Surrogate-model predictions

surrogate HSE06 gives the 1NN complex of an extra Cr atom between lattice sites with the Cu interstitial in polar orthorhombic HfO2 (space group Pca21) a binding energy with the Fermi level at the conduction band's bottom of 0.1 eV.
surrogate HSE06 gives substitutional Ta on the Al sublattice next to a vacancy on the Al site in θ-Al2O3 (remark: shallow levels aren't counted) an energy of the -2/-3 transition above the valence band top of 6.35 eV.
surrogate HSE06 predicts that the K_Zr-Ta_Zr complex in monoclinic ZrO2 (space group P21/c) (remark: shallow levels aren't counted) has a +2/0 level relative to the VBM of 0.89 eV.
estimated HSE06 gives the first-neighbour pair formed by substitutional Fe on the Al site and one Sn atom in place of a host Al atom in wurtzite AlN (remark: shallow levels aren't counted) a transition level above valence band (+1/0) of 2.75 eV.
surrogate HSE06 gives Ge substituting for Si next to a single Li atom replacing Si in beta-Si3N4 a pair binding energy at total charge -3 of -0.01 eV.
ML-predicted HSE06 gives mobile interstitial Zr [0] in SiC (space group F-43m) (3C) a long-range migration barrier of 1.91 eV.
ML-HSE06 gives the first-neighbour pair formed by Cu at an interstitial site and Fe substituting for Mo in bulk 2H-MoS2 (remark: shallow levels aren't counted) a ε(0/-1) above the valence band maximum of 1.42 eV.
ML-HSE06 predicts that a single Be atom replacing Zn as a nearest neighbour of Ni at an interstitial site in wurtzite ZnO has a binding energy of the neutral pair of 0.41 eV.
surrogate HSE06 predicts that the Be_Si-Sn_Si pair in α-quartz SiO2 has a pair binding energy (Be_Si(0) + Sn_Si(0) → Be_Si–Sn_Si(0)) of 0.82 eV.
ML-predicted HSE06 predicts that Nb on B's site next to Si on B's site in h-BN (space group P63/mmc) has a binding energy of the complex formed via Nb_B(+1) + Si_B(+1) → Nb_B–Si_B(+2) of -0.37 eV.
surrogate HSE06 gives a single Ti atom replacing La in the first coordination shell of Cd occupying one Al site in rhombohedral LaAlO3 (space group R-3c) an equilibrium binding energy at mid-gap of 0.6 eV.
surrogate HSE06 gives a complex of the Cl_P substitutional defect and one Be atom in place of a host Ga atom at nearest-neighbour separation in zinc-blende GaP (remark: shallow levels aren't counted) a ε(+1/0) above the valence band maximum of 1.76 eV.
ML-predicted HSE06 predicts that the Re_La-Se_O complex in hexagonal La2O3 (remark: shallow levels aren't counted) has a thermodynamic +8/+6 level above the valence band of 0.45 eV.
ML-predicted HSE06 predicts that mobile interstitial Mn in the 0 charge state in TiO2 (space group P42/mnm) (rutile) has an activation energy for migration of 0.81 eV.
ML-estimated r2SCAN predicts that Pd_i in charge state 0 in SnO2 (rutile) has a migration enthalpy of 0.34 eV.
ML-HSE06 gives the O_Ga-P_O pair in β-Ga2O3 (remark: shallow levels aren't counted) a transition level for 0/-1 relative to the VBM of 3.33 eV.